ML-DFT (r2SCAN) predicts that SrMgZn2F8 (I-4) has an effective g33 along the optimum direction of 56 mV m/N.
ML-r2SCAN+rVV10 and r2SCAN gives Bi₂MgSe₂Te₂ (C2, #5) an effective g33 along the optimum direction of 87 mV m/N.
ML-r2SCAN+U and HSE06 gives F₆Mg₂Mn (R3, #146) an effective g33 along the optimum direction of 33 mV m/N.
ML-DFT (r2SCAN) predicts that InNdO₈V₂ (I-4m2, #119) has an effective g33 along the optimum direction of 13 mV m/N.
ML-DFT (r2SCAN) gives BaMg₂O₇Ti₂ (Imm2, #44) an effective g33 along the optimum direction of 160 mV m/N.
ML-r2SCAN+rVV10 and r2SCAN gives AsCuInSe (Cc, #9) an effective g33 along the optimum direction of 37 mV m/N.
ML-r2SCAN+U and HSE06 predicts that CrGaNiO₄ (P4₁22, #91) has an effective g33 along the optimum direction of 0 mV m/N.
ML-DFT (r2SCAN) predicts that Co₂GeO₃ (Cc, #9) has an effective g33 along the optimum direction of 139 mV m/N.
ML-DFT (r2SCAN) predicts that NbO₃₆P₉Sn₃Ta₂ (I-4m2, #119) has an effective g33 along the optimum direction of 14 mV m/N.
ML-r2SCAN+U and HSE06 predicts that GeMoO₄ (I4₁md, #109) has an effective g33 along the optimum direction of 12 mV m/N.
ML-r2SCAN+rVV10 and r2SCAN gives AsFTe (P6₃mc, #186) an effective g33 along the optimum direction of 191 mV m/N.
ML-r2SCAN+rVV10 and r2SCAN gives Hg₃Pd₂Sc₂Se₆ (P-6c2, #188) an effective g33 along the optimum direction of 85 mV m/N.
ML-DFT (r2SCAN) gives Ta2Co2AlSb (I-42d) an effective g33 along the optimum direction of 17 mV m/N.
ML-DFT (r2SCAN) predicts that Cd₂HgS₃ (Cc, #9) has an effective g33 along the optimum direction of 91 mV m/N.
ML-r2SCAN+U and HSE06 gives Pb2SnF6 (R3) an effective g33 along the optimum direction of 242 mV m/N.
ML-r2SCAN and HSE06 predicts that HfS₅SnSr (P2₁2₁2₁, #19) has an effective g33 along the optimum direction of 23 mV m/N.
ML-DFT (r2SCAN) predicts that ZnPuO3 (P31m) has an effective g33 along the optimum direction of 56 mV m/N.
ML-r2SCAN+rVV10 and r2SCAN gives CuP₂S₆ (C2, #5) an effective g33 along the optimum direction of 69 mV m/N.
ML-r2SCAN+rVV10 and r2SCAN gives CaMgP₄S₆Se₆ (I-4m2, #119) an effective g33 along the optimum direction of 99 mV m/N.
ML-DFT (r2SCAN) gives AlIn₄N₅ (C222₁, #20) an effective g33 along the optimum direction of 35 mV m/N.
ML-DFT (r2SCAN) predicts that Ca₂O₆SmV (Cmc2₁, #36) has an effective g33 along the optimum direction of 14 mV m/N.
ML-r2SCAN+U and HSE06 gives Ta2Mn8Co2O19 (Pm) an effective g33 along the optimum direction of 26 mV m/N.
ML-DFT (r2SCAN) gives NdAl3(LaO3)4 (R32) an effective g33 along the optimum direction of 10 mV m/N.
ML-r2SCAN+U and HSE06 predicts that NiUSbO6 (P42nm) has an effective g33 along the optimum direction of 9 mV m/N.